Approximate values from a learned model for real and hypothetical materials.

ML-r²SCAN gives amorphous Ta50Si44Co6 oxynitride with 33% N (remark: a learned potential made the glass) an energy of formation (E_form) of -2.18 eV atom⁻¹.